The following values are all machine-learning estimates of the named functional's results, rather than calculations or measurements. Some random noise has been added.

Within surrogate r2SCAN, the segregation energy (best interface site versus semiconductor bulk, negative values favour pile-up) for interstitial Ru where amorphous Ta0.6Si0.4O2.3 meets Si(001) (remark: an idealized interface; a learned potential made the glass) comes to about -0.2 eV.
The surrogate r2SCAN number for the interfacial segregation energy (energy at the preferred interface site, taking the semiconductor interior as zero) of the Ag_i defect at an interface site in the Eu/SiGe(001) stack (remark: an idealized interface) is about -3.4 eV.
Result for an interstitial Co atom at the buried interface of TaC (rock salt)-covered Ge(110) (remark: an idealized interface), surrogate r2SCAN level, segregation energy (dopant energy at the best interface site minus that inside the semiconductor): -2.8 eV.
[surrogate r2SCAN] The dopant segregation energy for an extra S atom between lattice sites in the interfacial region of V3Sn/Si(110) (remark: an idealized interface) is -2.15 eV.
Our surrogate r2SCAN estimate of the interfacial segregation energy (energy at the preferred interface site, taking the semiconductor interior as zero) for interstitial Mn at the Si(001) face beneath a layer of amorphous Ga0.7La0.3O1.5 (remark: an idealized interface; a learned potential made the glass) is about -0.02 eV.
What does surrogate r2SCAN give for the energy of segregation (dopant at the optimal interface site minus dopant in the semiconductor) of the Na_i defect located at the Si(111)/PdGe (MnP type) boundary (remark: an idealized interface)? -0.5 eV.
The surrogate r2SCAN functional places the interfacial segregation energy for an interface between Hf and Si(110) containing the vanadium interstitial (remark: an idealized interface) at -2.7 eV.
Applied to an extra Ru atom between lattice sites placed at the Zr-on-Si(111) interface (remark: an idealized interface), surrogate r2SCAN gives the dopant segregation energy (best interface site relative to the semiconductor interior, negative if the interface is preferred) as -2.9 eV.
Checked the surrogate r2SCAN interface segregation energy (lowest-energy interface site minus semiconductor bulk site) for an extra Zn atom between lattice sites at the interface that Ge(111) forms with ZrSi (remark: an idealized interface) and got -2.6 eV.
For the Pt_i defect located at the Si(110)/ZrVSi boundary (remark: an idealized interface), the segregation energy (dopant energy at the best interface site minus that inside the semiconductor) at the surrogate r2SCAN level of theory is about -2.5 eV.
In this work, the segregation energy (minimum dopant energy over interface sites minus its energy within the semiconductor) for an interstitial Fe atom at the interface between W and Si(001) (remark: an idealized interface) at the surrogate r2SCAN level is -3.3 eV.
For an interface between amorphous HfO2 and Si(001) containing the Nb_i defect (remark: an idealized interface; a learned potential made the glass), we find the surrogate r2SCAN segregation energy (dopant energy at the best interface site minus that inside the semiconductor) to be 0.04 eV.
Note that the surrogate r2SCAN segregation energy (final minus initial energy as the dopant leaves the semiconductor interior for the best interface site) for the Mg_Ge substitutional defect at the buried interface of Tl-covered Ge(111) (remark: an idealized interface) is -1.04 eV.
Within surrogate r2SCAN, the interface segregation energy (lowest-energy interface site minus semiconductor bulk site) for Pt (fcc) on Ge(111) with the Al_Ge substitutional defect at the interface (remark: an idealized interface) comes to -1.6 eV.
